Surrogate-model predictions

crystal  method  remark  interfacial work of separation [J m-2]
YPt$_{3}$(100)/VNi$_{3}$(001)  ML-estimated r²SCAN+rVV10  -  5.5
IrGe(011)/barium tungstate (101)  ML-estimated r²SCAN+rVV10  this method failed a lab check: work of separation  0.6
CuAu(101)/yttrium monosilicide (010)  ML-estimated r²SCAN+rVV10  -  2.7
Pd$_{3}$Sn(100)/tin monosulfide (100)  ML-estimated r²SCAN+rVV10  this method failed a lab check: work of separation  1.7
V$_{6}$Si$_{5}$(010)/calcium oxide (100)  ML-estimated r²SCAN+rVV10  this method failed a lab check: work of separation  1
Im-3m Ta(110) on Pm-3m HoRh(111)  ML-estimated r²SCAN+rVV10  -  4
Pt$_{3}$Si(10$\bar{1}$)/cesium peroxide (010)  ML-estimated r²SCAN+rVV10  this method failed a lab check: work of separation  1.2
silver(001) coating on SrVO$_{3}$(110)  ML-estimated r²SCAN+rVV10  this method has passed no lab check, and failed one on pairs that react  0.8
terbium(0001)/lanthanum dihydride (111)  ML-estimated r²SCAN+rVV10  -  1.8
niobium phosphide (001)/indium monoselenide (0001) (P$\bar{6}$m2)  ML-estimated r²SCAN+rVV10  this method failed a lab check: work of separation  1.9
tantalum diboride (10$\bar{1}$1)/rhombohedral lanthanum aluminate (10$\bar{1}$4)  ML-estimated r²SCAN+rVV10  this method failed a lab check: work of separation  1.6
Fm-3m LaBi(100) on Fm-3m Ca(111)  ML-estimated r²SCAN+rVV10  -  1.2
YAg(100)/MgCu$_{2}$(100)  ML-estimated r²SCAN+rVV10  -  2.8
dititanium nitride (210)/cobalt distannide (100)  ML-estimated r²SCAN+rVV10  -  2.4